## tetragonal CoNbO₄ (space group I4₁md), neutral O vacancy (V_O), O-rich conditions
ML-r2SCAN results
E_f: 3.01 eV

## ZnGa4 (space group R-3m), neutral Ga vacancy, Ga-rich
ML-r2SCAN results
E_f: 0.18 eV

## NdYN2 (space group Pna21), neutral N vacancy, N-rich
ML-r2SCAN results
E_f: 3.63 eV

## hexagonal YZr₂P₃ (space group P6̄), neutral P vacancy (V_P), P-rich conditions
ML-r2SCAN results
E_f: 3.61 eV

## tetragonal Nb₂₅Al₉Ga₆ (space group I4/mcm), neutral Al vacancy (V_Al), Al-rich conditions
ML-r2SCAN results
E_f: 3.17 eV

## tetragonal Pd₅In₂Bi (space group I4/mmm), neutral Bi vacancy (V_Bi), Bi-rich conditions
ML-r2SCAN results
E_f: 1.22 eV

## trigonal BaBi₂O₆ (space group P3̄1m), neutral O vacancy (V_O), O-rich conditions
ML-r2SCAN results
E_f: 1.89 eV

## monoclinic MgTiO₃ (space group C2/c), neutral O vacancy (V_O), O-rich conditions
ML-r2SCAN results
E_f: 6.18 eV

## rhombohedral Ti₅C₄ (space group R3̄m), neutral Ti vacancy (V_Ti), Ti-rich conditions
ML-r2SCAN results
E_f: 5.24 eV

## Li5Mo4AsO16 (space group P-1), neutral O vacancy, O-rich
ML-r2SCAN results
E_f: 3.55 eV

## monoclinic Y₆GaSe₃S₂ (space group C2/m), neutral Ga vacancy (V_Ga), Ga-rich conditions
ML-r2SCAN+rVV10 results
E_f: 2.44 eV

## orthorhombic Mn₂C (space group Pbcn), neutral C vacancy (V_C), C-rich conditions
ML-r2SCAN results
E_f: 0.63 eV

## rhombohedral Sr₅Si₉ (space group R3̄m), neutral Sr vacancy (V_Sr), Sr-rich conditions
ML-r2SCAN results
E_f: 2.46 eV

## orthorhombic Li₂Cu₂O₃ (space group Pnnm), neutral Cu vacancy (V_Cu), Cu-rich conditions
ML-r2SCAN+U results
E_f: 1.94 eV

## LaLuSiO5 (space group P21/c), neutral O vacancy, O-rich
ML-r2SCAN+U results
E_f: 6.19 eV

## orthorhombic SiMoO₄ (space group Cmmm), neutral O vacancy (V_O), O-rich conditions
ML-r2SCAN+U results
E_f: 5.19 eV

## orthorhombic ZrPtAl₂ (space group Cmcm), neutral Al vacancy (V_Al), Al-rich conditions
ML-r2SCAN results
E_f: 2.46 eV

## benitoite-type BaZrSi₃O₉, neutral Si vacancy (V_Si), Si-rich conditions
ML-r2SCAN results
E_f: 13.44 eV

## CsCuMo3O10 (space group Pnma), neutral Cs vacancy, Cs-rich
ML-r2SCAN results
E_f: 3.73 eV

## Mn4SnO10 (space group P-1), neutral O vacancy, O-rich
ML-r2SCAN results
E_f: 2.71 eV

## tetragonal LaSc₅Al₄ (space group P4/mmm), neutral Sc vacancy (V_Sc), Sc-rich conditions
ML-r2SCAN results
E_f: 1.22 eV

## triclinic KBi₂Se₄ (space group P1̄), neutral Se vacancy (V_Se), Se-rich conditions
ML-r2SCAN+rVV10 results
E_f: 0.75 eV

## monoclinic In₇AlSe₂₀ (space group Cm), neutral Al vacancy (V_Al), Al-rich conditions
ML-r2SCAN+rVV10 results
E_f: 3.77 eV

## Zn2BeO3 (space group I-4m2), neutral O vacancy, O-rich
ML-r2SCAN+rVV10 results
E_f: 4.55 eV

## orthorhombic CaRhGa₄ (space group Cmcm), neutral Ga vacancy (V_Ga), Ga-rich conditions
ML-r2SCAN results
E_f: 1.22 eV

## orthorhombic AsHf₆N₄ (space group Cmcm), neutral N vacancy (V_N), N-rich conditions
ML-r2SCAN results
E_f: 3.15 eV

## orthorhombic RbLaHgS₃ (space group Cmcm), neutral Rb vacancy (V_Rb), Rb-rich conditions
ML-r2SCAN+rVV10 results
E_f: 4.39 eV

## monoclinic Cu₂CdMgTeS₃ (space group Cm), neutral Cu vacancy (V_Cu), Cu-rich conditions
ML-r2SCAN+rVV10 results
E_f: 1.14 eV

## rhombohedral AcMoN₃ (space group R3c), neutral N vacancy (V_N), N-rich conditions
ML-r2SCAN results
E_f: 1.44 eV

## monoclinic C₁₀H₁₅N₃O₄ (space group Pc), neutral O vacancy (V_O), O-rich conditions
ML-r2SCAN+rVV10 results
E_f: 2.14 eV

## orthorhombic ZnGaInO₄ (space group Imma), neutral Zn vacancy (V_Zn), Zn-rich conditions
ML-r2SCAN results
E_f: 6.76 eV

## EuPN (space group Pccm), neutral N vacancy, N-rich
ML-r2SCAN+rVV10 results
E_f: 1.70 eV